| Crystal | Space group | System | Functional | Remark | Result |
|---|---|---|---|---|---|
| NiAl(110) on TaN(001) (rock salt type) | - | - | ML-r2SCAN+rVV10 | this method failed a lab check | W_sep 2.5 J/m2 |
| monolayer BiOBr on Sn(100) | - | - | ML-r2SCAN+rVV10 with HSE06 band edges | this method failed a lab check | Schottky barrier to the conduction band -0.3 eV |
| amorphous La71Si23Hf6 oxide | - | - | ML-r2SCAN+rVV10 | a learned potential made the glass | E 81 GPa |
| Ag5SF5 | No. 12 | (101) slab | ML-r2SCAN | - | workfunction 5.8 eV |
| interface of Hg0.375Zn0.625S with In0.25Al0.6875Ga0.0625As0.5625Sb0.4375 grown on Hg0.1875Mg0.8125Se(001) | - | - | ML-HSE06 with spin–orbit coupling | this method failed a lab check | VBO (Hg0.375Zn0.625S relative to In0.25Al0.6875Ga0.0625As0.5625Sb0.4375) -1.0 eV |
| Mg3In2Ge3Au4N12 | No. 164 | - | ML-r2SCAN | - | ε_s 15 |
| bcc elemental rhodium | - | isolated Ni solute atom | ML-r2SCAN | - | enthalpy of dissolution of the solute from its elemental form 0.1 eV |
| Ag3Lu7Ge2S8 | P1 | - | an ML model of an optimally tuned hybrid with spin-orbit coupling | - | predicted bandgap energy 0.9 eV |
| Sr12Be8Sn3Hg2Bi5 | No. 8 | - | ML-PBEsol with spin–orbit coupling | - | electron-phonon resistivity at 300 K 109 uOhm cm |
| VN(100)/Cu2HgGeS4(001) interface | - | - | ML-r2SCAN+rVV10 with HSE06 band edges | this method failed a lab check | Schottky barrier to the conduction band 0.0 eV |
| radium strontium oxide (RaSr4O5) | No. 12 | radium–strontium anti-site defect pair, charge: 0 | ML-r2SCAN | - | formation energy of a close antisite pair 0.0 eV |
| interface of PbTiO3 with Ba0.5Ca0.5Hf0.75Ge0.25O3 grown on K0.5Ag0.5Ta0.75Sb0.25O3(001) | - | - | an ML model of a dielectric-dependent hybrid with spin–orbit coupling | this method failed a lab check | VBO (PbTiO3 relative to Ba0.5Ca0.5Hf0.75Ge0.25O3) 1.5 eV |